{"formula": "ZrBi deposited on a-ZrO2", "xc": "ML-r2SCAN", "remark": "a learned potential made the glass; this method failed a lab check", "WF_eff [eV]": 3.7}
{"formula": "Si3Ge(112) [diamond structure (110)] covered by CsAuCl3(100)", "xc": "ML-r²SCAN+rVV10 with HSE06 band edges", "valence band offset ΔEv (positive if lower in Si3Ge) [eV]": -0.3}
{"formula": "DyY2Hf6MgUO20", "sg": "P2/m", "case": "temperature: 300", "xc": "ML-r2SCAN", "mean κ_lat at 300 K with no phonon–isotope scattering (r2SCAN phonon BTE) [W/(m K)]": 3.2}
{"formula": "Ti2Ir2SnTe", "sg": "P1", "xc": "ML-HSE06", "estimated energy band gap [eV]": 1.4}
{"formula": "Si(001)/LaZn4 interface", "xc": "ML-r²SCAN with HSE06 band edges", "remark": "this method failed a lab check", "Schottky barrier Φn [eV]": 0.3}
{"formula": "CaZnGa", "sg": "P63/mmc", "case": "(10-10) slab", "xc": "ML-r2SCAN", "γ_surf [J/m²]": 1.2}
{"formula": "Ni3PdO8", "sg": "R-3m", "xc": "ML-r2SCAN", "r2SCAN electronic dielectric constant": 10}
{"formula": "Ti4NbGa7Co2", "sg": "Pm", "case": "gallium–titanium anti-site defect pair, charge: 0", "xc": "ML-r2SCAN", "total energy change on exchanging the positions of two nearby atoms [eV]": 1.2}
{"formula": "Y3AlO6", "sg": "Cmc21", "case": "Mg on Y's site", "xc": "ML-r²SCAN with HSE06 band edges", "remark": "further charges may be stable", "(0/1-) level relative to the valence band maximum [eV]": 1.4}
{"formula": "In0.1875Al0.8125As0.6875P0.3125/In0.3125Ga0.6875As on InP(110)", "xc": "ML-HSE06 + spin-orbit coupling", "remark": "this method failed a lab check", "conduction band offset ΔEc (positive if lower in In0.1875Al0.8125As0.6875P0.3125) [eV]": -0.7}
{"formula": "KPtGa2", "sg": "P-3m1", "xc": "ML-r²SCAN+rVV10", "incompressibility [GPa]": 35}
{"formula": "Rb2Cu2ThO4", "sg": "C2/m", "xc": "ML-r²SCAN+rVV10", "effective mass of holes [m₀]": 7}
{"formula": "V3Si4", "sg": "Immm", "case": "(112) slab", "xc": "ML-r2SCAN", "ΔE_OH* (r2SCAN) [eV]": -1.1}
{"formula": "TaB on Si(001), with segregated Bi", "xc": "ML-r2SCAN", "specific interface energy γi [J/m²]": 2.1}
{"formula": "Pt2NiTl", "sg": "P3m1", "xc": "ML-r2SCAN", "estimated energy band gap [eV]": 0.0}
{"formula": "As4S5", "sg": "P21/m", "case": "Li_i center", "xc": "an ML model of the study of a defect (r²SCAN+rVV10, against HSE06's band edges)", "remark": "further charges may be stable", "E_form (mid-gap Fermi level, growth conditions favoring the defect) [eV]": 0.7}
{"formula": "SrBi2S4", "sg": "Pnma", "case": "Pb on Bi's site", "xc": "an ML model of the study of a defect (r²SCAN, against HSE06's band edges)", "remark": "further charges may be stable", "E_form (mid-gap Fermi level, growth conditions favoring the defect) [eV]": 0.1}
{"formula": "K2PtCl6", "sg": "C2/m", "xc": "ML-HSE06", "electronic contribution to the dielectric constant": 3.2}
{"formula": "InGaAs2(001)/NbRh interface", "xc": "ML-r2SCAN", "specific interface energy γi [J/m²]": 0.6}
{"formula": "CrZrSe4", "sg": "P3", "xc": "ML-r²SCAN+rVV10", "incompressibility [GPa]": 35}
{"formula": "amorphous Al42Si38Zr20 oxynitride with 83% N", "xc": "ML-r²SCAN+rVV10", "remark": "a learned potential made the glass", "formation energy [eV/atom]": -1.6}
{"formula": "Pd(SO3)2", "sg": "Pa-3", "xc": "ML-r²SCAN+rVV10", "estimated energy band gap [eV]": 1.5}
{"formula": "crystalline RuTi deposited on a-ZrO2", "xc": "ML-r2SCAN", "remark": "a learned potential made the glass", "unrelaxed work of separation [J/m²]": 4.0}
{"formula": "BaTiO3", "sg": "C2221", "case": "vanadium-on-Ti substitution", "xc": "ML-r²SCAN with HSE06 band edges", "remark": "further charges may be stable", "(1+/0) level relative to the valence band maximum [eV]": 2.3}
{"formula": "InGaAs2(110)/NbSi2 interface", "xc": "ML-r2SCAN", "specific interface energy γi [J/m²]": 1.4}
{"formula": "PtLaOs2", "sg": "Pm", "case": "(13-1) surface", "xc": "ML-r2SCAN", "E_vac − EF [eV]": 3.6}
{"formula": "single-layer BiOCl in contact with Hf(0001)", "xc": "ML-r²SCAN+rVV10", "unrelaxed work of separation W_sep [J/m²]": 3.9}
{"formula": "ordered CdSe0.5S0.5", "sg": "R-3m", "xc": "ML-r²SCAN+rVV10", "incompressibility [GPa]": 78}
{"formula": "Rb2MoO2S2", "sg": "C2/c", "xc": "ML-r2SCAN", "electronic contribution to the dielectric constant": 3.3}
{"formula": "LuCuGe", "sg": "P-6m2", "case": "germanium–copper anti-site defect pair, charge: 0", "xc": "ML-r2SCAN", "total energy change on exchanging the positions of two nearby atoms [eV]": 1.3}
{"formula": "amorphous Al0.27Si0.15Se0.2S0.38", "xc": "ML-r2SCAN", "remark": "a learned potential made the glass", "DC dielectric constant": 8}
{"formula": "SrLaCuTe3", "sg": "Pnma", "case": "(101) surface", "xc": "ML-RPBE", "Cl adsorption energy (RPBE) [eV]": -0.9}